Crystal	Symmetry	Case	Theory	Remark	Result
CdHgO (12.5% Cd)/AlGaN (68.75% Al) heterojunction, coherently strained to (0001)-oriented GaN	-	-	ML-HSE06 + SOC	this method failed a lab check	electron barrier from the first layer into the second layer 1.72 eV
CuN<sub>9</sub>	R-3	(2-1-13) slab	ML-r²SCAN+rVV10	-	E<sub>surf</sub> 0.16 J/m²
Zn3SiO	Pm-3m	-	ML-r²SCAN+rVV10	-	α<sub>V</sub>/3 at 300 K 15.8 ppm/K
KLi2B2Cl7	P-1	-	ML-HSE06 hybrid DFT	-	high-frequency dielectric constant ε<sub>∞</sub> 2.50
Er3TlC	Pm-3m	(111) surface	ML-r2SCAN meta-GGA	-	work function 3.89 eV
Na14Cd2O9	P-3	Tb on Cd's site	ML-r²SCAN with HSE06 band edges	further charges may be stable; 4f levels left out	(0/+) thermodynamic transition level above the valence band edge 2.82 eV
a-Si<sub>0.5</sub>Ge<sub>0.5</sub>O<sub>1.71</sub>N<sub>0.19</sub> on top of GaN	-	-	ML-r²SCAN with hybrid band edges	a learned potential made the glass; this method failed a lab check	conduction band offset (insulator relative to the semiconductor) 2.03 eV
TiRh3	Pm-3m	neutral Rh vacancy, Rh-rich	ML-r2SCAN meta-GGA	-	E<sub>form</sub> 2.59 eV